# Surrogate-model predictions for known or invented materials (not simulated directly)

At the ML-r2SCAN+rVV10 level, Ca2PoTe (I-42d) shows a G-modulus of 4.9 GPa.